Surrogate-model predictions for real and hypothetical materials:

Calculations on the neutral point defect V_Rh in Ba8RhPt3 (space group R-3m) (Rh-rich regime) with ML-r2SCAN yield an energy of formation of 0.81 eV.
Calculations on the neutral point defect V_Nd in BaNd2Re3Si9 (space group Cm) (Nd-rich regime) with ML-r2SCAN yield an energy of formation of 4.63 eV.
With ML-r2SCAN, we obtain for the neutral point defect V_Zr in Na2ZrS3 (space group C2/m) (Zr-rich regime) an energy of formation of 9.02 eV.
Calculations on the neutral point defect V_Cu in Cd6Cu2Te5CSe4 (space group P-1) (Cu-rich regime) with ML-r2SCAN yield an energy of formation of 0.44 eV.
Calculations on the neutral point defect V_F in Sr5Si2BrF (space group I4/mcm) (F-rich regime) with ML-r2SCAN yield an energy of formation of 6.08 eV.
With ML-r2SCAN+U, we obtain for a neutral Si vacancy in Ta2SiO6 (space group P42/mnm) (Si-rich) an energy of formation of -0.03 eV.
With ML-r2SCAN+U, we obtain for the neutral point defect V_O in SrLa2Co3O9 (space group P-1) (O-rich regime) an energy of formation of 1.55 eV.
With ML-r2SCAN, we obtain for the neutral point defect V_N in cerium(III) nitride (space group R-3m) (N-rich regime) an energy of formation of 3.73 eV.
Calculations on the neutral point defect V_Te in CsAlTe2 (space group C2/m) (Te-rich regime) with ML-r2SCAN+rVV10 yield an energy of formation of 2.69 eV.
With ML-r2SCAN, we obtain for the neutral point defect V_O in H23C17S2N3O7 (space group P-1) (O-rich regime) an energy of formation of 1.77 eV.
Calculations on the neutral point defect V_O in Bi3UO7 (space group P-1) (O-rich regime) with ML-r2SCAN yield an energy of formation of 3.42 eV.
With ML-r2SCAN, we obtain for the neutral point defect V_S in AlSnS2 (space group P3m1) (S-rich regime) an energy of formation of 2.66 eV.